{"compound": "HfTeSe₂O₈", "space_group": "P-1, triclinic", "method": "ML-r2SCAN+rVV10", "density [g/cm^3]": 5.71}
{"compound": "Be(BH₄)F", "space_group": "Cmc2₁, orthorhombic", "method": "ML-r2SCAN+rVV10", "hole density-of-states effective mass [m0]": 5.0}
{"compound": "Ba₂SrSi₂O₇", "space_group": "P-42₁m, tetragonal", "method": "ML-r2SCAN", "in-plane (ab) hole effective mass [m0]": 8.2}
{"compound": "BiCu₃O₂(SO₃)₂I", "space_group": "Pmmn, orthorhombic", "system": "at T = 300 K", "method": "ML-r2SCAN+rVV10", "frequency below which phonons contribute 90% of κL [cm-1]": 216}